Estimates for ideal, clean interfaces

{"compound": "Pna21 MgSiN2(100) on I41/a CaMoO4(101)", "method": "ML-r2SCAN+rVV10", "work of separation [J/m²]": 1.45}
{"compound": "LuMg(110)/InGaAs2(100) [zincblende (110)] interface", "method": "ML-r2SCAN+rVV10", "remark": "this method failed a lab check: work of separation", "work of separation [J/m²]": 2.04}
{"compound": "P-6m2 MoP(10-10) on Pm-3m ScAl3(110)", "method": "ML-r2SCAN+rVV10", "work of separation [J/m²]": 2.76}
{"compound": "CuTe(001)/Cu2MgSiSe4(010) interface", "method": "ML-r2SCAN+rVV10", "remark": "this method failed a lab check: work of separation", "work of separation [J/m²]": 0.29}
{"compound": "Nb3Au(110)/Gd2Ti2O7(110) interface", "method": "ML-r2SCAN+rVV10", "remark": "this method failed a lab check: work of separation", "work of separation [J/m²]": 2.15}
{"compound": "HfMo2(111)/trigonal Pr2O3(0001) interface", "method": "ML-r2SCAN+rVV10", "remark": "this method failed a lab check: work of separation", "work of separation [J/m²]": 2.09}
{"compound": "NbSe3(001)/ScS(100) interface", "method": "ML-r2SCAN+rVV10", "work of separation [J/m²]": 1.08}
{"compound": "P21/c Pd7Se2(001) on Im-3m Mo(110)", "method": "ML-r2SCAN+rVV10", "work of separation [J/m²]": 3.73}
{"compound": "I4/mmm In(110) on Pna21 BiInO3(010)", "method": "ML-r2SCAN+rVV10", "remark": "this method failed a lab check: work of separation", "work of separation [J/m²]": 0.88}
{"compound": "Pb(001) bonded to shcherbinaite-structured V2O5(001)", "method": "ML-r2SCAN+rVV10", "remark": "this method failed a lab check: a work of adhesion's change between two substrates", "work of separation [J/m²]": 0.62}
{"compound": "TiSi2(010) (Fddd)/MnGa(001) interface", "method": "ML-r2SCAN+rVV10", "work of separation [J/m²]": 3.15}
{"compound": "IrO2(100)/HoN(100) interface", "method": "ML-r2SCAN+rVV10", "remark": "this method failed a lab check: work of separation", "work of separation [J/m²]": 2.37}
{"compound": "VN(100)/B6P(10-11) interface", "method": "ML-r2SCAN+rVV10", "remark": "this method failed a lab check: work of separation", "work of separation [J/m²]": 1.79}
{"compound": "Mg2SiO4(101)/ilmenite-type CaSnO3(01-12) interface", "method": "ML-r2SCAN+rVV10", "work of separation [J/m²]": 2.29}
{"compound": "P21/m TaSe3(001) on Pm-3m TiIr3(111)", "method": "ML-r2SCAN+rVV10", "work of separation [J/m²]": 2.22}
{"compound": "ZrTe(11-20)/K2Se3(110) interface", "method": "ML-r2SCAN+rVV10", "remark": "this method failed a lab check: work of separation", "work of separation [J/m²]": 1.49}